Throughout this document, values are a machine-learned model's estimates of what the named functional would produce, not calculations or measurements. Some random noise has been added.

According to ML-estimated HSE06, the binding energy (positive if they attract) (between neutral defects) for the (Liᵢ–Sᵢ) defect complex in monoclinic gallia equals 2.1 eV.
ML-estimated HSE06 Eb (neutral defects, energy released on pairing) for the (Li_{N} + V_{O}) complex in sinoite (Si2N2O): 2.83 eV.
For an extra O atom between lattice sites placed at the Ir2Si (Co2Si type)-on-Si(110) interface (remark: an idealized interface), we find the ML-estimated r²SCAN segregation energy (best interface site versus semiconductor bulk, negative values favour pile-up) to be about -1.3 eV.
Q: What is the ML-estimated r²SCAN interface segregation energy (lowest-energy interface site minus semiconductor bulk site) for the Y3Si5/Ge(111) heterointerface hosting one O atom in an interstitial position (remark: an idealized interface)? A: about -3.5 eV.
Evaluating the interfacial segregation energy (energy at the preferred interface site, taking the semiconductor interior as zero) for an extra Mn atom between lattice sites in the interfacial region of RhSi (FeSi type)/Ge(100) (remark: an idealized interface) with ML-estimated r²SCAN gives -1.8 eV.
ML-estimated r²SCAN+rVV10 puts the relaxed separation energy per unit area for the Pt(001)-on-TeO2(101) interface carrying P at a dose of 4.6e14 cm^-2 (remark: this method failed a lab check: a work of adhesion's change between two substrates) at 0.70 J/m².
If ML-estimated r²SCAN is used for the Ge_Si substitutional defect sitting between the YRh2 film and the Si(100) surface (remark: an idealized interface), the resulting solute segregation energy (energy with the dopant at its preferred interface site less that with it in the semiconductor) is -0.1 eV.
The ML-estimated HSE06 prediction for the cumulative binding energy of a single BiSn3V defect in diamond-cubic Ge (Fd-3m) (remark: all defects neutral) is about 3.32 eV.
We consider the (Liᵢ + Zrᵢ) complex in silicon, for which the ML-estimated HSE06 complex binding energy (neutral defects, positive means attraction) is 0.6 eV.
Checked the ML-estimated HSE06 E_bind (neutral pair from neutral constituents, positive means attraction) for the Fe_{Si}–Se_{Si} complex in zinc-blende Si₀.₅Ge₀.₅ (compositionally ordered alloy) and got 1.85 eV.
Question: For one vanadium atom in an interstitial position added to a vacant site bordered by four Ge in substitutional positions in Si-I, what is the capture energy (drop in energy on adding one neutral interstitial to the neutral cluster) in ML-estimated HSE06? Answer: 3.1 eV.
For a system consisting of a nearest-neighbor C_Ga–Pt_Ga pair in 3C-gallium phosphide, the ML-estimated HSE06 E_bind for neutral defects (energy released on pairing) is 0.4 eV.
Result for the W_i defect at the junction of Ta2B and Si(100) (remark: an idealized interface), ML-estimated r²SCAN level, bulk-to-interface segregation energy: -2.55 eV.
Note that the ML-estimated r²SCAN relaxed work of separation (impurity left on the energetically preferred surface) for MoB(112) coated with Au(111), with C at a coverage of 0.62 ML at the boundary (remark: not checked against measurements) is 0.95 J/m².
This section concerns an interface between Ho2Si2O7 and Si(100) containing an interstitial C atom (remark: an idealized interface; a learned potential made the glass), whose solute segregation energy (energy with the dopant at its preferred interface site less that with it in the semiconductor) in ML-estimated r²SCAN is -0.2 eV.
For a pair made of a H interstitial defect and a W interstitial defect in rutile SnO2 (P42/mnm), we find the ML-estimated HSE06 binding energy (positive if they attract) (between neutral defects) to be about -0.16 eV.
ML-estimated r²SCAN predicts the interface segregation energy for an interstitial Ag atom at the interface of Zr5Ge3 (Mn5Si3 type) on Ge(110) (remark: an idealized interface) to be -1.64 eV.
Checked the ML-estimated HSE06 binding energy E_b (isolated defects minus complex) for neutral pair from neutral constituents for Be incorporated on the Ga sublattice adjacent to F incorporated on the P sublattice in 3C-GaP and got about 2.34 eV.
